# Approximate values from a learned model for possibly hypothetical materials

| formula | symmetry | system | functional | remark | result |
|---|---|---|---|---|---|
| melt-quenched amorphous Ge39As33Te17Se11 | - | - | ML-r2SCAN+D3 | a learned potential made the glass | formation energy per atom (ΔEf) 0.1 eV atom⁻¹ |
| BaHf8Al9Ru2Au2 | P-1, No. 2 | - | ML-r²SCAN | - | ΔHf -0.5 eV atom⁻¹ |
| SnAs2O7 | P-1, No. 2 | - | ML-r2SCAN+rVV10 | - | incompressibility 48 GPa |
| Nb3O6N | Cm | - | ML-HSE | - | high-frequency relative permittivity 5.3 |
| ZrS3 (001)/monoclinic HfO2 (10-1) heterointerface | - | - | ML-r2SCAN+rVV10 with HSE06 band edges | - | valence band offset ΔEv (positive if lower in HfO2) 0.2 eV |
| NiAl2S2O4F12 | P-1 | - | ML-r2SCAN+U+rVV10 and HSE06 | - | total (electronic + ionic) dielectric constant 4.0 |
| zirconium (Zr) | P6_3/mmc, No. 194 | dilute Ga impurity | ML-r²SCAN | - | solution energy E_sol (elemental solute reference) -0.9 eV |
| PrPu2Ge4B4F | Pmm2, No. 25 | - | ML-r²SCAN | - | ΔHf -0.8 eV atom⁻¹ |
| melt-quenched amorphous Y0.62Si0.38O0.81N0.59 | - | - | ML-r²SCAN | a learned potential made the glass | ε(0) 16 |
| Ba4Sr2Hg3Cl6O6 | P2_1, No. 4 | evaluated at temperature T = 300 K | ML-r²SCAN | - | monoisotopic lattice thermal conductivity 0.7 W/mK |
| stannic oxide (SnO2) | P4_2/mnm, No. 136 | N_O | ML-PBE0 | further charges may be stable | (0/-) charge transition level above the VBM 2.9 eV |
| Ba2Mg2Bi2Se | I4/mmm | - | ML-HSE | - | predicted band gap 0.7 eV |
| β-AlGaO3/β-Al0.75Ga1.25O3 on β-Al1.5Ga0.5O3(−201) | - | - | an ML model of a dielectric-dependent hybrid with spin–orbit coupling | this method failed a lab check | conduction band offset ΔEc (positive if lower in β-AlGaO3) -0.3 eV |
| melt-quenched amorphous As49S22Ge18Se11 | - | - | ML-r2SCAN+D3 | a learned potential made the glass | predicted bandgap energy with band tails omitted 1.5 eV |
| Ge/InxAl1−xP (x = 0.5) grown on InP(110) | - | - | ML-HSE06 with spin–orbit coupling | this method failed a lab check | conduction band offset ΔEc (positive if lower in Ge) 0.6 eV |
| Ca4Al6Zn3SiS18 | Cc, No. 9 | - | ML-HSE | - | predicted band gap 4.1 eV |
| Ge2BrCl3 | C2/m | - | ML-r2SCAN+rVV10 | - | electron effective mass 0.6 m_e |
| Fm-3m HfN(100) on I-42d CuAlS2(101) | - | - | ML-r2SCAN+rVV10 with HSE06 band edges | this method failed a lab check | n-type Schottky barrier 1.2 eV |
| Fe10Pt6C (iron platinum carbide) | P4/mmm, No. 123 | (102) facet | ML-r²SCAN | - | surface formation energy 2.1 J m⁻² |
| silicon arsenide (SiAs) | C2/m, No. 12 | Ge_As | ML-HSE | further charges may be stable | (0/-) charge transition level above the VBM 0.2 eV |
| melt-quenched amorphous SiO2–MgO–Y2O3–TiO2 (51.4 mol% SiO2, 27.9 mol% MgO, 11.7 mol% Y2O3, 8.9 mol% TiO2) | - | - | ML-r²SCAN | a learned potential made the glass | formation energy per atom (ΔEf) -3.1 eV atom⁻¹ |
| CdTaO3 | Pnma | - | ML-r²SCAN | - | ΔHf -2.3 eV atom⁻¹ |
| SrZrN2 | P4/nmm | at 300 K | ML-r²SCAN | - | monoisotopic lattice thermal conductivity 6 W/mK |
| SnO (001)/BiNbO4 (010) heterointerface | - | - | ML-r2SCAN+rVV10 with HSE06 band edges | - | valence band offset ΔEv (positive if lower in BiNbO4) 1.6 eV |